# Learned estimates of DFT results for known or invented materials

When YHoSe3 (space group P21/m) is calculated with ML-DFT (r2SCAN), the formation energy is -2.2 eV per atom.
When triclinic C14H12BrNO2S (space group P-1, triclinic) is calculated with ML-r²SCAN+rVV10, the average electron effective mass is 7 mₑ.
When rhombohedral AsCaIn6Se13Y3 (space group R3m, rhombohedral) is calculated with ML-r²SCAN+rVV10 (remark: without LO-TO splitting), the top zone-centre optical mode is 255 1/cm.
When monoclinic CdLa2S2Se2 (space group Cc, monoclinic) (for T = 300 K) is calculated with ML-r²SCAN+rVV10, the phonon thermal conductivity of the isotopically pure crystal is 1.3 W/m-K.
When the (100) surface of RhNiSb (space group Pnma) is calculated with an ML model of the study of adsorption in HSE06 (starting from r²SCAN's structures), the adsorption energy E_ads of O at the HSE06 level is 1.6 eV.
When monoclinic Ba6STe5 (space group C2/m, monoclinic) is calculated with ML-r²SCAN+rVV10, the estimated bandgap energy is 1.9 eV.
When La2PO2 (space group F-43m) is calculated with ML-r²SCAN+rVV10, the K_0 is 85 GPa.
We ran ML-r²SCAN+rVV10 with HSE06 band edges on a rhombohedral Cs2O(0001)/cubic VFeSb(110) junction and found that its valence band lineup (Cs2O measured from VFeSb) is 0.3 eV.
We ran ML-DFT (r2SCAN) on amorphous In39Sn36Si17Hf8 oxide (remark: a learned potential made the glass) and found that its low-frequency dielectric constant is 14.
When the (301) triclinic Se16Th2V9 surface (space group P-1, triclinic) is calculated with ML-DFT (r2SCAN), the F adsorption energy (r2SCAN) is -1.6 eV.
We ran ML-DFT (r2SCAN) on tetragonal Al2CuY3 (space group P4/mmm, tetragonal) and found that its K_0 is 68 GPa.
We ran ML-r²SCAN+rVV10 on triclinic C18H26N6O10 (space group P-1, triclinic) and found that its valence-band hole effective mass is 10 mₑ.